Machine-learning estimates, not calculations

According to estimated HSE06, the C vacancy beside In in place of one C atom in 4H-SiC (space group P63mc) (remark: shallow levels aren't counted) has a transition level above valence band (+1/0) of 1.92 eV.